Rough figures, taken from calculations and perturbed at random

According to approximate HSE06, gallium on the hafnium site paired with lanthanum in place of one zirconium atom in HfZrO4 (space group Pc) (an ordered alloy) (remark: the host may rearrange around Ga_Hf–La_Zr(0)) has a charge-conserving binding energy for Ga_Hf(0) + La_Zr(0) → Ga_Hf–La_Zr(0) of 1.26 eV.

According to approximate r2SCAN, H on interstitial sites with charge +1 in HfO2 (monoclinic) has a migration energy (within the (1 0 0) plane) of 0.78 eV.

At the approximate HSE06 level, Zr occupying one Al site as a nearest neighbour of C at a site normally held by O in α-Al2O3 (remark: C_O–Zr_Al(+4) may not be converged; the host may rearrange around C_O–Zr_Al(+4)) shows a charge-conserving binding energy for C_O(+3) + Zr_Al(+1) → C_O–Zr_Al(+4) of -1.14 eV.

At the approximate HSE06 level, the Ga_Zn-Mg_Zn pair in InGaZnO4 (space group P2/m) (an ordered alloy) shows an energy gain upon Ga_Zn(+1) + Mg_Zn(0) → Ga_Zn–Mg_Zn(+1) of -0.38 eV.

At the approximate r2SCAN level, vacancy-mediated Ni diffusion in ZrN (space group Fm-3m) (rock-salt, on Zr's site, paired with a vacancy of Zr) shows a migration energy (in all three dimensions) of 2.89 eV.

At the approximate HSE06 level, Cl replacing a S atom paired with Se at a S site in bulk 2H-MoS2 shows a binding energy at E_F = mid-gap of 0.1 eV.

At the approximate HSE06 level, Si at a site normally held by Ga directly beside a vacancy on the As sublattice in In0.5Ga0.5As, with In and Ga in alternate (001) planes (the real alloy is mostly random) shows a binding energy (positive if they attract) (Si_Ga(+1) + v_As(+1) + 2 e⁻ → Si_Ga–v_As(0)) of -0.31 eV.

At the approximate HSE06 level, vanadium replacing Si paired with a Si-on-C antisite defect in 4H-carborundum shows a transition level above valence band (+2/+1) of 0.92 eV.

At the approximate HSE06 level, an empty O lattice site as a nearest neighbour of the La-on-Zr substitution in monoclinic ZrO2 shows an energy released by the reaction La_Zr(-1) + v_O(0) → La_Zr–v_O(-1) of -0.1 eV.

According to approximate HSE06, a complex of Cu on the Zn site and a H_i interstitial in wurtzite ZnO has an energy released by the reaction Cu_Zn(0) + H_i(+1) + e⁻ → Cu_Zn–H_i(0) of 1.41 eV.

According to approximate HSE06, the V_O-V_Si pair in zircon, ZrSiO4 (remark: v_O–v_Si can rearrange into a lower defect; v_Si can rearrange into a lower defect) has a binding energy (positive if they attract) (Fermi level at the host's own trapped electron's level) of -0.78 eV.

At the approximate HSE06 level, B on N's site next to a vacancy of N in h-BN (remark: B_N–v_N(-1) has rearranged away from the named sites) shows a transition level for 0/-1 relative to the VBM of 3.56 eV.